{"compound": "MgNiO2", "space_group": "P63/mmc", "system": "Li_{i}", "method": "ML-r2SCAN with HSE06 band edges", "remark": "further charges may be stable", "E(+1/0) - E_VBM [eV]": 4.3}
{"compound": "LiGaSe2", "space_group": "I-42d", "system": "interstitial Ga", "method": "ML-r2SCAN with HSE06 band edges", "remark": "further charges may be stable", "E(+1/0) - E_VBM [eV]": 2.8}
{"compound": "Cu2CdSnTe4", "space_group": "P2", "system": "Mg_{Cu}", "method": "ML-HSE06", "remark": "further charges may be stable", "E(+1/0) - E_VBM [eV]": 0.7}
{"compound": "Bi2O2(SO4)", "space_group": "Ccce", "system": "C_{O}", "method": "ML-HSE06", "remark": "further charges may be stable", "E(+1/0) - E_VBM [eV]": 1.9}
{"compound": "Ga3AlN4", "space_group": "I-42m", "system": "N vacancy", "method": "ML-r2SCAN with HSE06 band edges", "remark": "further charges may be stable", "E(+1/0) - E_VBM [eV]": 3.3}
{"compound": "Ba2GaNbO6", "space_group": "Fm-3m", "system": "La_{Ba}", "method": "ML-HSE06", "remark": "further charges may be stable", "E(+1/0) - E_VBM [eV]": 4.2}
{"compound": "WSb2O6", "space_group": "P-1", "system": "Va_{W}", "method": "ML-HSE06", "remark": "further charges may be stable", "E(+1/0) - E_VBM [eV]": 0.6}
{"compound": "In3AlSb4", "space_group": "P-43m", "system": "Sn_{In}", "method": "ML-r2SCAN+rVV10 with HSE06 band edges", "remark": "further charges may be stable", "E(+1/0) - E_VBM [eV]": 0.9}
{"compound": "Na10Be5Si5Se12O8", "space_group": "P1", "system": "Ca_{Na}", "method": "ML-r2SCAN with HSE06 band edges", "remark": "further charges may be stable", "E(+1/0) - E_VBM [eV]": 3.5}
{"compound": "AgAlSe2", "space_group": "I-42d", "system": "Se_{i}", "method": "ML-r2SCAN with HSE06 band edges", "remark": "further charges may be stable", "E(+1/0) - E_VBM [eV]": 0.4}
{"compound": "Cu2AlBS4", "space_group": "I-4", "system": "vanadium-on-copper substitution", "method": "ML-HSE06", "remark": "further charges may be stable", "E(+1/0) - E_VBM [eV]": 2.0}
{"compound": "GdSc3O6", "space_group": "Pc", "system": "Va_{O}", "method": "ML-DD-RSH-CAM", "remark": "further charges may be stable", "E(+1/0) - E_VBM [eV]": 5.0}
{"compound": "La3ZnInS7", "space_group": "P63", "system": "La_{Zn}", "method": "ML-r2SCAN with HSE06 band edges", "remark": "further charges may be stable", "E(+1/0) - E_VBM [eV]": 2.6}
{"compound": "SnGeO4", "space_group": "Cmmm", "system": "Sb on Ge's site", "method": "ML-HSE06", "remark": "further charges may be stable", "E(+1/0) - E_VBM [eV]": 3.0}
{"compound": "Bi4As2O11", "space_group": "P21", "system": "interstitial H", "method": "ML-HSE06", "remark": "further charges may be stable", "E(+1/0) - E_VBM [eV]": 3.2}
{"compound": "HgCdS2", "space_group": "Pmn21", "system": "Y_{Hg}", "method": "ML-r2SCAN+rVV10 with HSE06 band edges", "remark": "further charges may be stable", "E(+1/0) - E_VBM [eV]": 1.2}
{"compound": "CaAl2O4", "space_group": "P21/c", "system": "F on O's site", "method": "ML-HSE06", "remark": "further charges may be stable", "E(+1/0) - E_VBM [eV]": 5.6}
{"compound": "Cu2CdSiTe4", "space_group": "I-42m", "system": "Mg_{Cu}", "method": "ML-r2SCAN+rVV10 with HSE06 band edges", "remark": "further charges may be stable", "E(+1/0) - E_VBM [eV]": 1.3}
{"compound": "NH4Br", "space_group": "P4/nmm", "system": "Va_{N}", "method": "ML-r2SCAN with HSE06 band edges", "remark": "further charges may be stable", "E(+1/0) - E_VBM [eV]": 2.5}
{"compound": "monoclinic Ba2TiO4", "system": "Cl_{O}", "method": "ML-HSE06", "remark": "further charges may be stable", "E(+1/0) - E_VBM [eV]": 4.3}
{"compound": "NaNO", "space_group": "P21/c", "system": "P on O's site", "method": "ML-HSE06", "remark": "further charges may be stable", "E(+1/0) - E_VBM [eV]": 1.7}
{"compound": "ZnPt3O6", "space_group": "Cmmm", "system": "C on O's site", "method": "ML-HSE06", "remark": "further charges may be stable", "E(+1/0) - E_VBM [eV]": 0.2}
{"compound": "Rb3RuO3", "space_group": "Cmcm", "system": "Ru_{i}", "method": "ML-HSE06", "remark": "further charges may be stable", "E(+1/0) - E_VBM [eV]": 1.1}
{"compound": "Ca3SiO", "space_group": "Imma", "system": "H_{i}", "method": "ML-HSE06", "remark": "further charges may be stable", "E(+1/0) - E_VBM [eV]": 0.5}